These calculated values have been blurred a little, so none is exact

1. hafnium oxide HfO₂ in Pca2₁, #29, defect pair of a substitutional magnesium impurity at the hafnium site and a substitutional nitrogen impurity at the oxygen site: approximate HSE06 (remark: the host may rearrange around Mg_Hf–N_O(+5); Mg_Hf–N_O(+5) may not be converged; the host may rearrange around Mg_Hf(0); the host may rearrange around N_O(+5); N_O(+5) may not be converged) association energy for (Mg_{Hf}-N_{O})[+5] formed from Mg_{Hf}[0] + N_{O}[+5] (positive = bound) 2.82 eV
2. Si, defect pair of a substitutional phosphorus dopant and an interstitial carbon atom: approximate HSE06 (+1/0) defect level above the top of the valence band -0.24 eV
3. low quartz (SiO₂), defect pair of a substitutional tin impurity at the silicon site and an interstitial sodium atom: approximate HSE06 (+1/0) defect level below the bottom of the conduction band 2.5 eV
4. HfSiO₄ in I4₁/amd, #141, diffusion of interstitial zinc, zircon-type, +2 charge state: approximate r²SCAN barrier to migration in the [0 0 1] direction 0.09 eV
5. β-Ga2O3 in C2/m, Ca on Ga's site next to interstitial H: approximate HSE06 (+1/0) defect level below the bottom of the conduction band 3.79 eV
6. titanium oxide TiO₂ in P4₂/mnm, #136, titanium-vacancy-assisted migration of titanium-site germanium, rutile, -4 charge state: approximate r²SCAN barrier to migration in the [0 0 1] direction 1.9 eV
7. zinc oxide ZnO, defect pair of a substitutional nitrogen impurity at the oxygen site and a substitutional tin impurity at the zinc site: approximate HSE06 association energy for (N_{O}-Sn_{Zn})[+1] formed from N_{O}[−1] + Sn_{Zn}[+2] (positive = bound) 2.17 eV
8. α-Al2O3 in R-3c, Ge on Al's site next to Y on Al's site: approximate HSE06 (+1/−1) defect level above the top of the valence band 4.88 eV
9. baddeleyite (ZrO₂), defect pair of a substitutional magnesium impurity at the zirconium site and a substitutional magnesium impurity at the zirconium site: approximate HSE06 (remark: the host may rearrange around Mg_Zr–Mg_Zr(0)) association energy for neutral pair from neutral constituents (positive = bound) 0.83 eV
10. gallium nitride GaN, defect pair of a substitutional silicon impurity at the gallium site and a substitutional zinc impurity at the gallium site: approximate HSE06 association energy for Fermi level in the middle of the gap (positive = bound) 0.73 eV
11. aluminum nitride AlN, diffusion of interstitial chlorine, -1 charge state: approximate HSE06 (remark: r2SCAN's barrier changed by +0.32 eV from the smaller supercell to the larger, so it may not be converged in the cell's size) migration barrier within the (0 0 1) plane 1 eV
12. rutile GeO₂, defect pair of a substitutional nitrogen impurity at the oxygen site and an interstitial hydrogen atom: approximate HSE06 association energy for (N_{O}-Hᵢ)[+1] formed from N_{O}[0] + Hᵢ[+1] (positive = bound) 0.28 eV
13. 4H-SiC in P63mc, Mg on Si's site next to Si on C's site: approximate HSE06 (remark: Mg_Si–Si_C(+4) may not be converged) association energy for Fermi level at the valence band maximum (positive = bound) 5.24 eV
14. indium gallium zinc oxide InGaZnO₄ in P2/m, #10, defect pair of a substitutional tin impurity at the indium site and a missing indium atom, chemically ordered alloy: approximate HSE06 (remark: the host may rearrange around Sn_In–v_In(+1)) (+1/−1) defect level above the top of the valence band 0.57 eV